Estimated by a model fitted to DFT

1. C2/m NbAs$_2$ (20-1)/I4/mcm BaTe$_2$ (112): surrogate r2SCAN+rVV10 (remark: this method failed a lab check: work of separation) W$_{sep}$ 1 J m⁻²
2. I4/mcm CoSn2(101) on C2/m Sr2Ru3O10(100): surrogate r2SCAN+rVV10 W$_{sep}$ 1.3 J m⁻²
3. Fm-3m Ni(110) on I4/mmm Ba2ZnN2(001): surrogate r2SCAN+rVV10 (remark: this method failed a lab check: work of separation) W$_{sep}$ 1 J m⁻²
4. P6$_3$/mmc Cd (10-10)/P6/mmm YB$_2$ (11-20): surrogate r2SCAN+rVV10 W$_{sep}$ 2 J m⁻²
5. Pnma IrGe (001)/R-3m CdCN$_2$ (11-20): surrogate r2SCAN+rVV10 (remark: this method failed a lab check: work of separation) W$_{sep}$ 1.1 J m⁻²
6. Pm-3m ScAl3(110) on Pnma FeB(001): surrogate r2SCAN+rVV10 W$_{sep}$ 3 J m⁻²
7. Pm-3m YAg(110) on I-42d SiO2(110): surrogate r2SCAN+rVV10 (remark: this method failed a lab check: work of separation) W$_{sep}$ 2.5 J m⁻²
8. P-1 HfZrO$_4$ (001) [baddeleyite (001)]/R-3c Ga$_2$O$_3$ (01-12): surrogate r2SCAN+rVV10 W$_{sep}$ 2.6 J m⁻²
9. Ca(001) on SrVO3(110) (cubic perovskite structure): surrogate r2SCAN+rVV10 (remark: this method has passed no lab check, and failed one on pairs that react) W$_{sep}$ 1.8 J m⁻²
10. Fm-3m Au (110)/P3$_1$21 BaZnO$_2$ (10-10): surrogate r2SCAN+rVV10 (remark: this method failed a lab check: work of separation) W$_{sep}$ 1.2 J m⁻²
11. Pm-3m PdCu$_3$ (100)/P4/mbm Nb$_3$Si$_2$ (110): surrogate r2SCAN+rVV10 W$_{sep}$ 3.9 J m⁻²
12. Fm-3m Co$_2$FeAl (111)/I4/mmm Rb$_2$HgO$_2$ (001): surrogate r2SCAN+rVV10 (remark: this method failed a lab check: work of separation) W$_{sep}$ 0.2 J m⁻²